{"compound": "hexagonal TaS2(0001)/wurtz-stannite Cu2CdSiS4(110)", "method": "ML-r2SCAN+rVV10 with HSE06 band edges", "remark": "this method failed a lab check", "p-SBH [eV]": 0.56}